# Machine-learning estimates for real and hypothetical materials (not calculations)

tetragonal Rb4CaBiI3 [P4/nmm, no. 129] / ML-r2SCAN+rVV10 / E_f -1.37 eV atom⁻¹